Estimated by a model fitted to DFT

Task: estimate the estimated HSE06 result for substitutional As on the O sublattice diffusing with a O vacancy in charge state -1 in β-Ga2O3.
Answer: hopping barrier for long-range diffusion 3.83 eV

Task: estimate the ML-predicted HSE06 result for Co_int in the +2 charge state in TiO2 (rutile).
Answer: migration barrier 0.9 eV

Q: What does ML-r2SCAN give for F_P + V_P complex carrying total charge +3 in GaP (F-43m) (zinc-blende)?
A: The long-range migration barrier is 2.41 eV.

Task: estimate the ML-estimated r2SCAN result for the Au_Ti-V_Ti pair in TiC (rock-salt).
Answer: diffusion barrier 5.13 eV

Q: What does estimated r2SCAN give for migration of interstitial Pd in ZnS (F-43m) (zinc-blende, charge +2)?
A: The diffusion barrier is 0.77 eV.

Q: What does ML-estimated r2SCAN give for S in interstitial configuration carrying total charge -2 in zinc-blende InP?
A: The migration barrier is 1.12 eV.

Q: What does surrogate HSE06 give for Bi_Si + V_Si complex in charge state +1 in SiC (F-43m) (3C)?
A: The rate-limiting migration barrier is 7.03 eV.

Q: What does ML-HSE06 give for the +1 state of F on O moving with a neighbouring V_O in Sc2O3 (bixbyite)?
A: The long-range migration barrier is 2.36 eV.

Q: What does estimated r2SCAN give for migration of interstitial W in YOF (R-3m) (rhombohedral, charge +6)?
A: The migration barrier is 2.68 eV.

Q: What does surrogate r2SCAN give for diffusing Ru interstitials [0] in Al2O3 (θ-phase)?
A: The migration enthalpy is 0.6 eV.

Q: What does ML-r2SCAN give for Pd interstitial in the +2 charge state in WSe2 (P63/mmc) (bulk 2H)?
A: The migration barrier is 0.96 eV.

Task: estimate the ML-predicted r2SCAN result for I_i(+1) in Y2O3 (bixbyite).
Answer: migration barrier 1.27 eV